These calculated values have been blurred a little, so none is exact

polar orthorhombic HfO2, substitutional N on the O site as a nearest neighbour of the Si-on-Hf substitution
functional: approximate HSE06
remark: N_O–Si_Hf(-6) may not be converged; some electrons of N_O–Si_Hf(-6) may be the host's own
binding energy (positive if they attract) (N_O(-1) + Si_Hf(-2) + 3 e⁻ → N_O–Si_Hf(-6)): 0.45 eV

TiO2, Zr(i) in the +4 charge state, rutile
functional: approximate r2SCAN
remark: In r2SCAN a form with the displaced host atom further from the guest, or the host further rearranged, lies up to 0.5 eV below the lowest compact form
kinetic barrier to long-range diffusion (along [0 0 1]): 1.49 eV

α-Al2O3, complex of Y at a site normally held by Al and the Cl_O substitutional defect at nearest-neighbour separation
functional: approximate HSE06
ε(+2/+1) − E_V: -0.09 eV

Hf0.5Zr0.5O2 in hafnia's polar orthorhombic form, with Hf and Zr in alternate (001) planes, C on O's site next to interstitial H
functional: approximate HSE06
+5/+3 ionization level above the VBM: 2.87 eV

4H-SiC, Ti on Si's site next to interstitial N
functional: approximate HSE06
remark: Ti_Si–N_i can rearrange into a lower defect; N_i can rearrange into a lower defect
pair binding energy at total charge 0: 0.81 eV

α-GaN, Ca occupying one Ga site directly beside P on the N sublattice
functional: approximate HSE06
remark: Ca_Ga–P_N can rearrange into a lower defect
+1/0 thermodynamic level (from VBM): 1.39 eV

HfSiO4, diffusing Ru interstitials [+1], zircon-type, unpaired electrons: 1
functional: approximate r2SCAN
remark: If the spin changes on the way, to 3 unpaired electrons, the barrier in r2SCAN could be as low as 1.05 eV; If the spin changes on the way, to 3 unpaired electrons, the barrier in HSE06 could be as low as 1.08 eV
migration barrier (along [0 0 1]): 1.54 eV

wurtzite AlN (space group P63mc), Mg_Al-V_N pair
functional: approximate HSE06
binding energy in the neutral charge state: 4.79 eV

CuAu-type InGaAs2, Be on the Ga site paired with the Ga vacancy, an ordered alloy
functional: approximate HSE06
remark: Be_Ga–v_Ga can rearrange into a lower defect
ε(-2/-3) above the valence band maximum: 1.13 eV

silicon, nearest-neighbor pair of an extra, interstitial Ni atom and Ga in place of one Si atom
functional: approximate HSE06
binding energy with the Fermi level at the valence band's top: 0.34 eV

zincite (ZnO), Cl on O's site next to F on O's site
functional: approximate HSE06
binding energy (positive if they attract) (Fermi level at the conduction band's bottom): -0.34 eV

rhombohedral LiTaO3, -3 state of the interstitial N atom
functional: approximate HSE06
migration energy (in all three dimensions): 1.52 eV

germanium, Si atom occupying a Ge site beside As substituting for Ge
functional: approximate HSE06
binding energy (positive if they attract) (As_Ge(+1) + Si_Ge(0) → As_Ge–Si_Ge(+1)): -0.42 eV

β-Ga2O3, Be_Ga substitution next to Fe on the Ga site
functional: approximate HSE06
0/-1 charge-state transition energy above the VBM: 1.42 eV

crystalline InGaZnO4, with Ga and Zn ordered in rows, nearest-neighbour configuration of N at a site normally held by O and W occupying one In site
functional: approximate HSE06
+2/+1 level relative to the VBM: 2.77 eV

monoclinic ZrO2 (space group P21/c), O vacancy
functional: approximate HSE06
charge transition level (+1/0) below the conduction band minimum: 1.44 eV